Neural-network predictions for known or invented materials

Crystal & Space group & System & Method & Remark & Result \\
\hline
cubic RhY(221) slab & Pm-3m, No. 221 & - & ML-r2SCAN meta-GGA & - & electron work function 3.19 eV \\
rhombohedral ordered Hg$_{0.5}$Cd$_{0.5}$O(10-14) slab & R-3m, No. 166 & from the bulk band edges & ML-HSE06 hybrid DFT & - & ionisation energy 6.25 eV \\
monoclinic BiHf$_2$O$_7$Y & Cc, No. 9 & vacant yttrium site & ML-r2SCAN with HSE06 band edges & further charges may be stable & (-1/0) level relative to the valence band maximum 1.04 eV \\
cubic Cs$_5$Rb$_{19}$Te$_{12}$ & Fd-3m, No. 227 & temperature: 300 & ML-r2SCAN meta-GGA & - & r2SCAN-BTE orientationally averaged lattice thermal conductivity at room temperature in the isotopically pure limit 0.52 W m⁻¹ K⁻¹ \\
rhombohedral zirconyl fluoride (ZrOF$_2$) & R3c, No. 161 & - & ML-HSE06 hybrid DFT & - & predicted electronic band gap 6.62 eV \\
BaZr$_x$Ti$_{1-x}$O$_3$ (x = 0.75)/Sr$_x$Pb$_{1-x}$SnO$_3$ (x = 0.5), coherently strained to (001)-oriented La$_{0.5}$Bi$_{0.5}$GaO$_3$ & - & - & an ML model of a dielectric-dependent hybrid+SOC & this method failed a lab check & ΔE$_v$ (first layer relative to the second layer) -0.76 eV \\
TiTe on top of ZnO(000-1) & - & - & ML-r2SCAN meta-GGA & - & interfacial energy σ -3.94 J m-2 \\
tetragonal Cu$_3$Dy$_3$Sb$_4$ & P42$_1$2, No. 90 & - & ML-HSE06 hybrid DFT & 4f levels left out & predicted electronic band gap 0.54 eV \\
melt-quenched amorphous Sn–Ge–Se (21 at.% Sn, 44 at.% Ge and 35 at.% Se) & - & - & ML-r2SCAN+rVV10 & a learned potential made the glass & formation energy per atom -0.11 eV atom⁻¹ \\
tetragonal Cs$_2$LiZn$_6$ & I4/mmm, No. 139 & - & ML-r2SCAN+rVV10 & - & predicted electronic band gap 0.00 eV \\
tetragonal AuGaIn(001) slab & P4/nmm, No. 129 & - & ML-r2SCAN meta-GGA & - & γ$_{surf}$ 0.77 J m-2 \\
triclinic lutetium(III) selenide (Lu$_2$Se$_3$) & P-1, No. 2 & interchange of one Lu atom and one Se atom, charge: 0 & ML-r2SCAN+rVV10 & - & defect formation energy E$_{form}$ of a closely spaced antisite pair 8.55 eV \\
La3CuSnS7 & P63 & neutral S vacancy, S-rich & ML-r2SCAN meta-GGA & - & energy of formation 1.72 eV \\
hexagonal Ag$_3$Au$_4$La$_3$Y$_4$Zn$_2$ & P6$_3$/mmc, No. 194 & - & ML-r2SCAN meta-GGA & - & formation enthalpy -0.59 eV atom⁻¹ \\
triclinic thallium gallium telluride (TlGaTe$_2$) & P1, No. 1 & 300 K & ML-r2SCAN+rVV10 & - & κ$_{lat}$ without phonon-isotope scattering 0.40 W m⁻¹ K⁻¹ \\
melt-quenched amorphous silicon hafnium oxide (Hf/(Si+Hf) = 0.18) & - & - & ML-r2SCAN meta-GGA & a learned potential made the glass & static k value 5.13 \\
largely disordered Sr$_3$Al/Al$_2$O$_3$ interface, interfacial oxygen 7 nm⁻² & - & - & ML-r2SCAN meta-GGA & a learned potential made the glass; this method failed a lab check & Φ$_m$,eff 3.12 eV \\
monoclinic Fe$_4$Nb$_5$Pd & C2/m, No. 12 & - & ML-r2SCAN meta-GGA & - & predicted electronic band gap 0.00 eV \\
monoclinic BeCeLaN$_3$(101) slab & P2$_1$/m, No. 11 & from the bulk band edges & ML-HSE06 hybrid DFT & - & ionisation energy 3.73 eV \\
hexagonal Ca$_3$InN$_3$ & P6$_3$/m, No. 176 & - & ML-r2SCAN meta-GGA & - & m$_h$ 1.66 m₀ \\
orthorhombic Ca$_2$Hg$_3$La & Cmmm, No. 65 & - & ML-r2SCAN meta-GGA & - & plasma frequency 4.10 eV \\
cubic Cs$_3$F$_6$H$_{12}$InN$_4$ & I-43d, No. 220 & vacant fluorine site & ML-r2SCAN with HSE06 band edges & further charges may be stable & (-1/0) level relative to the valence band maximum 5.71 eV \\
orthorhombic Br$_6$H$_3$I$_3$Pu$_2$Tc & Imma, No. 74 & - & ML-r2SCAN+rVV10 & - & m$_h$ 8.0 m₀ \\
monoclinic ZnCl$_2$·2H$_2$O & C2/m, No. 12 & - & ML-r2SCAN+rVV10 & - & electron effective mass m* 0.41 m₀ \\
tetragonal Al$_3$Si$_{12}$Y & P4/mmm, No. 123 & - & ML-r2SCAN meta-GGA & - & elastic shear modulus 46.0 GPa \\
Cr$_3$Ag/ZrO$_2$ interface, interfacial oxygen 2 nm⁻² & - & - & ML-r2SCAN meta-GGA & a learned potential made the glass & work of adhesion W$_{ad}$ for rigid separation 2.22 J m-2 \\
amorphous Nd0.8Sc0.2O1.5 on GaN & - & - & ML-r2SCAN with hybrid band edges & a learned potential made the glass; this method failed a lab check; 4f levels left out & ΔE$_c$ (insulator relative to the semiconductor) 1.45 eV \\
C2/m SrBi2O4(100) on Fm-3m MgSe(100) & - & - & ML-r2SCAN+rVV10 with HSE06 band edges & - & ΔE$_v$ (film relative to the substrate) -1.34 eV \\
cubic silver (Ag) & I-43m, No. 217 & isolated Cr solute atom & ML-r2SCAN meta-GGA & - & dissolution energy from the elemental solute 0.73 eV \\
triclinic Al$_2$CdS$_3$Se & P1, No. 1 & sulfur on the aluminum site & ML-DD-RSH-CAM & further charges may be stable & (0/+1) level relative to the valence band maximum 1.60 eV \\
trigonal BaInO$_3$ & P-31m, No. 162 & - & ML-r2SCAN meta-GGA & - & total (electronic + ionic) dielectric constant 18.7 \\
cubic Nb$_{15}$Rh & Pm-3m, No. 221 & - & ML-r2SCAN meta-GGA & - & resistivity ρ at 300 K 18.7 μΩ cm \\